Estimates, from a fitted model

For each compound: ML-estimated Debye temperature [kelvin]; ML-estimated mean atomic volume [Å³ per atom]
LaZrAsO: 283 19.70
Ni13Eu: 396 12.16
YSb2Ru: 256 22.2
ZrAs1.4Se0.4S0.1: 355 19.40
Pt2AlMn: 267 14.54
MgRbAs: 254 28.8
Ba2Ti2Mn2OF2: 297 17.90
K0.9Na0.1VS2O8: 361 13.37